Output of a DFT surrogate for known or invented materials (not first-principles results).

According to ML-r2SCAN+rVV10, R-3m RbYS2(0001) on R-3m KPrO2(10-14), fit 2 (remark: this method failed a lab check) has a work of separation of 0.31 J/m².
At the ML-r2SCAN+rVV10 with HSE06 band edges level, tantalum diboride (10-11) on top of barium disilicate (100) (remark: this method failed a lab check) shows an electron barrier of 4.01 eV.
According to ML-r2SCAN+rVV10, indium(101) on a V-ended SrVO3(001) substrate (remark: this method failed a lab check) has a work of separation of 0.81 J/m².
According to ML-r2SCAN, BaScCu4 (space group P63/mmc) has a plasma frequency of 3.93 eV.
According to ML-r2SCAN, the a-SiO2/a-HfO2 interface with Al–Hg oxide interlayer (cation ratio 75:25) (remark: a learned potential made the glass; this method failed a lab check; the HfO2 is largely crystalline) has a threshold shift of -0.336 V.
At the ML-r2SCAN level, amorphous Si47In39Ti14 oxide (remark: a learned potential made the glass) shows a static dielectric constant of 9.8.
At the ML-HSE06 level, V on Ti's site in Bi4Ti3O12 (space group Pc) (remark: further charges may be stable) shows a transition level above valence band (0/-1) of 2.57 eV.
According to ML-r2SCAN+rVV10, the Pt5Se4(10-2)/NaErS2(0001) interface (remark: this method failed a lab check) has a work of separation of 0.44 J/m².